Neural-network predictions (not simulated directly):

According to ML-r2SCAN+D3, melt-quenched amorphous gallium-silicon-selenium-sulfur (7 at.% Ga, 14 at.% Si, 56 at.% Se and 23 at.% S) (remark: a learned potential made the glass) has an energy of formation (E_form) of -0.3 eV per atom.

At the ML-r²SCAN level, amorphous Ta68Al32 oxide (remark: a learned potential made the glass) shows an energy of formation (E_form) of -3.0 eV per atom.

At the ML-r2SCAN+D3 level, melt-quenched amorphous gallium-silicon-tellurium-selenium (16 at.% Ga, 28 at.% Si, 27 at.% Te and 29 at.% Se) (remark: a learned potential made the glass) shows an energy of formation (E_form) of -0.2 eV per atom.

At the ML-r²SCAN level, melt-quenched amorphous Si32.8Al2.5O55.7N9.1 (remark: a learned potential made the glass) shows an energy of formation (E_form) of -2.6 eV per atom.